Task: estimate the ML-r2SCAN+rVV10 result for SSe<sub>5</sub> (C2) (temp. 300 K).
Answer: isochoric heat capacity 1.47 MJ/(m³ K)

Q: What does ML-DFT-r2SCAN give for CuSi<sub>3</sub>P<sub>2</sub> (P1) (temp. 300 K)?
A: The isochoric heat capacity is 1.93 MJ/(m³ K).

Q: What does ML-DFT-r2SCAN give for SrIn<sub>2</sub>O<sub>4</sub> (Cmcm) (temp. 300 K)?
A: The isochoric heat capacity is 2.56 MJ/(m³ K).

Task: estimate the ML-DFT-r2SCAN result for ZnAl2SiN4 (P3221) (at 300 K).
Answer: isochoric heat capacity 2.50 MJ/(m³ K)

Task: estimate the ML-DFT-r2SCAN result for Sr2AgScO4 (P4/mmm) (at 300 K).
Answer: isochoric heat capacity 2.20 MJ/(m³ K)

Task: estimate the ML-DFT-r2SCAN result for SrSc2Si3O10 (P21/m) (at 300 K).
Answer: isochoric heat capacity 2.29 MJ/(m³ K)

Q: What does ML-DFT-r2SCAN give for BaTeO<sub>3</sub> (P2<sub>1</sub>) (temp. 300 K)?
A: The isochoric heat capacity is 1.72 MJ/(m³ K).

Q: What does ML-DFT-r2SCAN give for AgSr<sub>2</sub>F<sub>5</sub> (Imma) (temp. 300 K)?
A: The isochoric heat capacity is 2.33 MJ/(m³ K).

Task: estimate the ML-DFT-r2SCAN result for RaSrWO<sub>5</sub> (Pnma) (temp. 300 K).
Answer: isochoric heat capacity 2.22 MJ/(m³ K)

Q: What does ML-DFT-r2SCAN give for CaAl2SiSn2Se8S2 (C2) (at 300 K)?
A: The isochoric heat capacity is 1.39 MJ/(m³ K).

Task: estimate the ML-DFT-r2SCAN result for SrCa<sub>2</sub>Sn<sub>3</sub>I<sub>12</sub> (P2/m) (temp. 300 K).
Answer: isochoric heat capacity 0.96 MJ/(m³ K)

Q: What does ML-DFT-r2SCAN give for Cs<sub>4</sub>PdAs<sub>2</sub>S<sub>8</sub> (P-1) (temp. 300 K)?
A: The isochoric heat capacity is 1.19 MJ/(m³ K).

Q: What does ML-r2SCAN+rVV10 give for YAlTeSe (R3m) (temp. 300 K)?
A: The isochoric heat capacity is 1.38 MJ/(m³ K).

Q: What does ML-DFT-r2SCAN give for GaTa<sub>3</sub>O<sub>9</sub> (Pnma) (temp. 300 K)?
A: The isochoric heat capacity is 2.53 MJ/(m³ K).

Task: estimate the ML-DFT-r2SCAN result for Na<sub>2</sub>Mg<sub>2</sub>Si<sub>2</sub>O<sub>7</sub> (P-31m) (temp. 300 K).
Answer: isochoric heat capacity 2.77 MJ/(m³ K)

Q: What does ML-DFT-r2SCAN give for Ba<sub>3</sub>Sc<sub>2</sub>WO<sub>9</sub> (P-3m1) (temp. 300 K)?
A: The isochoric heat capacity is 2.40 MJ/(m³ K).

Q: What does ML-DFT-r2SCAN give for Sr<sub>2</sub>Be<sub>6</sub>SiGeN<sub>8</sub> (Cm) (temp. 300 K)?
A: The isochoric heat capacity is 2.54 MJ/(m³ K).

Task: estimate the ML-r2SCAN+U result for BeCrF<sub>5</sub> (C2/c) (temp. 300 K).
Answer: isochoric heat capacity 2.62 MJ/(m³ K)

Q: What does ML-DFT-r2SCAN give for KHB<sub>3</sub>O<sub>2</sub> (P2<sub>1</sub>/c) (temp. 300 K)?
A: The isochoric heat capacity is 1.66 MJ/(m³ K).

Q: What does ML-DFT-r2SCAN give for La<sub>3</sub>ScN<sub>4</sub> (P-1) (temp. 300 K)?
A: The isochoric heat capacity is 2.04 MJ/(m³ K).

Task: estimate the ML-r2SCAN+rVV10 result for K<sub>18</sub>Na<sub>6</sub>Sc<sub>3</sub>InAs<sub>12</sub> (P2<sub>1</sub>/m) (temp. 300 K).
Answer: isochoric heat capacity 1.31 MJ/(m³ K)

Task: estimate the ML-DFT-r2SCAN result for MgTa<sub>2</sub>O<sub>6</sub> (Imm2) (temp. 300 K).
Answer: isochoric heat capacity 2.63 MJ/(m³ K)

Task: estimate the ML-DFT-r2SCAN result for PdAuCl<sub>5</sub> (P-1) (temp. 300 K).
Answer: isochoric heat capacity 1.52 MJ/(m³ K)

Q: What does ML-r2SCAN+U give for GaSnF<sub>6</sub> (P2<sub>1</sub>) (temp. 300 K)?
A: The isochoric heat capacity is 2.58 MJ/(m³ K).